Estimated by a model fitted to DFT

Q: What does ML-predicted DFT (r2SCAN) give for Se migration by the interstitial mechanism in AlAs (F-43m) (zinc-blende, charge 0)?
A: The migration barrier is 1.12 eV.

Task: estimate the ML-estimated DFT (r2SCAN) result for migration of the Pt_N–V_N pair in TiN (titanium mononitride).
Answer: migration barrier 3.61 eV

Q: What does ML-predicted hybrid DFT (HSE06) give for As interstitial migration in rhombohedral lanthanum aluminum oxide (R-3c, No. 167) (1+ charge state)?
A: The migration barrier is 1.34 eV.

Q: What does ML-hybrid DFT (HSE06) give for Br migration by the interstitial mechanism in CdTe (F-43m) (zinc-blende, charge +1)?
A: The migration barrier is 0.67 eV.

Task: estimate the estimated hybrid DFT (HSE06) result for Ru interstitial migration in bixbyite indium sesquioxide (Ia-3, No. 206) (1+ charge state).
Answer: migration barrier 1.37 eV

Q: What does ML-DFT (r2SCAN) give for Ni interstitial migration in Si (silicon) (1+ charge state)?
A: The migration barrier is 0.18 eV.

Task: estimate the estimated hybrid DFT (HSE06) result for migration of the Bi_C–V_C pair in 3C-silicon carbide (F-43m, No. 216) (1- charge state).
Answer: migration barrier 5.6 eV

Q: What does ML-predicted hybrid DFT (HSE06) give for La migration by the interstitial mechanism in SiGe (F-43m) (ordered zinc-blende, charge +3)?
A: The migration barrier is 1.66 eV.

Q: What does estimated DFT (r2SCAN) give for migration of the Be_Hf–V_Hf pair in polar orthorhombic hafnium dioxide (Pca21, No. 29) (6- charge state)?
A: The migration barrier is 1.93 eV.

Task: estimate the ML-predicted DFT (r2SCAN) result for O interstitial migration in GaN (gallium(III) nitride) (2- charge state).
Answer: migration barrier 1.62 eV

Q: What does ML-predicted DFT (r2SCAN) give for Pt migration by the vacancy mechanism in Rh (Fm-3m) (fcc, on Rh's site, paired with a vacancy of Rh)?
A: The migration barrier is 1.92 eV.

Q: What does estimated DFT (r2SCAN) give for Sn-vacancy-assisted migration of Sn-site Re in rutile O2Sn (charge state -2)?
A: The migration barrier is 3.69 eV.

Q: What does surrogate DFT (r2SCAN) give for Cd migration by the interstitial mechanism in Sc2O3 (Ia-3) (bixbyite, charge +2)?
A: The migration barrier is 1.42 eV.

Q: What does ML-predicted DFT (r2SCAN) give for Y migration by the vacancy mechanism in Ge (Fd-3m) (diamond-cubic, on Ge's site, paired with a vacancy of Ge, charge 0)?
A: The migration barrier is 2.01 eV.

Task: estimate the ML-predicted DFT (r2SCAN) result for W migration by the interstitial mechanism in GaP (F-43m) (zinc-blende, charge +1).
Answer: migration barrier 1.12 eV

Q: What does estimated DFT (r2SCAN) give for migration of the Lu_Si–V_Si pair in orthorhombic nickel monosilicide (Pnma, No. 62)?
A: The migration barrier is 2.09 eV.